Q: What does ML-PBEsol give for Mg<sub>6</sub>TaHf in #123?
A: The bulk modulus is 61 GPa.

Q: What does ML-r2SCAN+rVV10 give for the Ca<sub>2</sub>Al<sub>2</sub>Te<sub>5</sub> bilayer (remark: this method failed a lab check)?
A: The work of separation W<sub>sep</sub> is 0.228 J m-2.